Estimates for ideal, clean interfaces

surrogate r2SCAN+rVV10 run on fcc Pb(100) deposited on hexagonal ScAl₃C₃(10-10) (remark: this method failed a lab check: work of separation) finished: work of separation = 0.75 J/m²
surrogate r2SCAN+rVV10 run on Fm-3m ScS(100) on Pnma NaMgF3(001) (remark: this method failed a lab check: work of separation) finished: work of separation = 0.62 J/m²
surrogate r2SCAN+rVV10 run on cubic CuI(110) deposited on rhombohedral RbPrSe₂(0001) finished: work of separation = 0.3 J/m²
surrogate r2SCAN+rVV10 run on orthorhombic Cu₂GeTe₃(121) deposited on orthorhombic Al₂TiO₅(010) (remark: this method failed a lab check: work of separation) finished: work of separation = 0.43 J/m²
surrogate r2SCAN+rVV10 run on I4/mcm Fe2B(001) on I41/a BaMoO4(101) (remark: this method failed a lab check: work of separation) finished: work of separation = 0.51 J/m²
surrogate r2SCAN+rVV10 run on trigonal Co₂AlSi₂(01-11) deposited on cubic LaCd(100) finished: work of separation = 2.84 J/m²
surrogate r2SCAN+rVV10 run on hexagonal AlN(10-10) deposited on monoclinic BiVO₄(11-1) finished: work of separation = 1.39 J/m²
surrogate r2SCAN+rVV10 run on orthorhombic ScGe(010) deposited on orthorhombic FeAl₆(001) finished: work of separation = 1.86 J/m²
surrogate r2SCAN+rVV10 run on α-Al(111) deposited on cubic LaPb₃(111) finished: work of separation = 1.27 J/m²
surrogate r2SCAN+rVV10 run on L12 NbIr₃(100) deposited on ZrSi2-type HfGe₂(001) finished: work of separation = 4.54 J/m²
surrogate r2SCAN+rVV10 run on hexagonal C(0001) deposited on cubic Nb₃Ge(111) finished: work of separation = 0.94 J/m²
surrogate r2SCAN+rVV10 run on C15 NdMg₂(110) deposited on cubic RuAl(100) finished: work of separation = 4.17 J/m²